Calculated results with some random noise added

- diamond cubic Si (Fd-3m), single S atom replacing Si in the first coordination shell of substitutional As on the Si site: approximate HSE06 binding energy of the neutral pair 1.62 eV
- diamond, first-neighbour pair formed by a vacancy on the C sublattice and Be at a site normally held by C: approximate HSE06 charge-conserving binding energy for Be_C(0) + v_C(0) → Be_C–v_C(0) 5.42 eV
- β-Ga2O3 (C2/m), lithium replacing a gallium atom next to tin at a gallium site: approximate HSE06 binding energy (positive if they attract) (between neutral defects) 3.71 eV
- 2H-WS2, Re substituting for W paired with a vacant W site: approximate HSE06 (remark: Re_W–v_W(-3) may not be converged; the donor level of Re_W is probably too deep; v_W(-3) may not be converged) fixed-charge binding energy for Re_W(0) + v_W(-3) → Re_W–v_W(-3) 1.45 eV
- wurtzite BeO, interstitial H next to an extra H atom between lattice sites: approximate HSE06 complex binding energy, H_i(-1) + H_i(+1) → H_i–H_i(0) 1.95 eV
- w-AlN, S in place of one N atom beside Li replacing an Al atom: approximate HSE06 association energy for Li_Al(+1) + S_N(+1) → Li_Al–S_N(+2) 0.65 eV
- alpha-quartz SiO2 (P3221), Mg occupying one Si site immediately neighbouring the Sn_Si substitutional defect: approximate HSE06 (remark: the host may rearrange around Mg_Si–Sn_Si(+2); the host may rearrange around Mg_Si(+1); a lower state of Mg_Si(+1) may be missing) stabilization energy of the pair in Mg_Si(+1) + Sn_Si(0) + h⁺ → Mg_Si–Sn_Si(+2) 0.93 eV
- monoclinic ZrO2 (P21/c), F_O-Mg_Zr pair: approximate HSE06 E_B (neutral) 3.97 eV
- anatase TiO2 (I41/amd), substitutional Al on the Ti sublattice paired with a Mg atom occupying a Ti site: approximate HSE06 (remark: the host may rearrange around Al_Ti–Mg_Ti(+1); a lower state of Al_Ti–Mg_Ti(+1) may be missing; the host may rearrange around Mg_Ti(+1)) energy gain upon Al_Ti(0) + Mg_Ti(+1) → Al_Ti–Mg_Ti(+1) 1.45 eV
- hafnon, HfSiO4, La occupying one Hf site with P substituting for Si as its nearest neighbour: approximate HSE06 binding energy in the neutral charge state 6.89 eV
- rhombohedral LaAlO3, Si_Al-V_La pair: approximate HSE06 (remark: the host may rearrange around Si_Al–v_La(+2); a lower state of Si_Al–v_La(+2) may be missing) association energy for Si_Al(+1) + v_La(+1) → Si_Al–v_La(+2) 0.14 eV
- cubic BAs (F-43m), Si_As-Si_As pair: approximate HSE06 fixed-charge binding energy (q = -2) -0.53 eV
- 4H-SiC, complex of an O atom occupying a C site and a H atom at an interstitial site: approximate HSE06 binding energy (positive if they attract) (Fermi level at the conduction band's bottom) 1.04 eV
- θ-Al2O3, V_O vacancy beside a fluorine atom occupying an oxygen site: approximate HSE06 binding energy (attraction positive) for F_O(-1) + v_O(0) → F_O–v_O(-1) 0.62 eV
- wurtzite GaN, Be_Ga substitution next to Sc substituting for Ga: approximate HSE06 binding energy with the Fermi level at the valence band's top 0.09 eV
- zircon-type ZrSiO4, nearest-neighbor pair of N at an O site and substitutional F on the O sublattice: approximate HSE06 (remark: F_O–N_O(+5) may not be converged; the host may rearrange around F_O–N_O(+5); the host may rearrange around N_O(+4)) energy gain upon F_O(+1) + N_O(+4) → F_O–N_O(+5) -1.12 eV
- β-Si3N4, nearest-neighbor pair of O at a N site and C replacing a N atom: approximate HSE06 charge-conserving binding energy for C_N(0) + O_N(+1) → C_N–O_N(+1) 0.15 eV
- bixbyite In2O3 (Ia-3), single Mg atom replacing In and one Hf atom in place of a host In atom on neighbouring sites: approximate HSE06 pair binding energy (Hf_In(+1) + Mg_In(-1) → Hf_In–Mg_In(0)) -0.1 eV
- zinc-blende SiGe (F-43m), B replacing a Ge atom paired with a B_Si substitution, an ordered alloy: approximate HSE06 (remark: B_Si(-1) can rearrange into a lower defect) fixed-charge binding energy (q = -2) -0.88 eV
- polar orthorhombic HfO2, nearest-neighbor pair of a Ta atom occupying a Hf site and substitutional Al on the Hf sublattice: approximate HSE06 fixed-charge binding energy (q = -2) 0.11 eV
- bixbyite Y2O3, nearest-neighbor pair of a missing yttrium atom and zirconium at an yttrium site: approximate HSE06 neutral binding energy 3.81 eV
- Hf0.5Zr0.5O2 in hafnia's polar orthorhombic form, with Hf and Zr in alternate (001) planes, W at a site normally held by Hf immediately neighbouring the Si-on-Hf substitution: approximate HSE06 binding energy (positive if they attract) (Si_Hf(0) + W_Hf(+1) → Si_Hf–W_Hf(+1)) 0.46 eV
- 2H-MoS2 (P63/mmc), Ti_Mo-H_i complex: approximate HSE06 reaction energy gain for Ti_Mo(-2) + H_i(+1) → Ti_Mo–H_i(-1) 1.19 eV
- MgO (Fm-3m), substitutional B on the Mg site next to a vacant O site: approximate HSE06 (remark: B_Mg–v_O can rearrange into a lower defect) binding energy of the neutral pair 0.52 eV